Machine-learning estimates, not calculations

monoclinic HfO2, Ba_Hf-Ni_i pair by surrogate HSE06 → binding energy (positive if they attract) (Ba_Hf(-2) + Ni_i(+2) → Ba_Hf–Ni_i(0)) 1.47 eV
4H-SiC [P63mc], beryllium replacing a carbon atom paired with selenium in place of one silicon atom by ML-predicted HSE06 (remark: shallow levels aren't counted) → +2/+1 charge-state transition energy above the VBM 0.09 eV
α-Al2O3 [R-3c], Cd on Al's site next to Nb on Al's site by ML-predicted HSE06 (remark: shallow levels aren't counted) → +1/0 level below the conduction band minimum 3.89 eV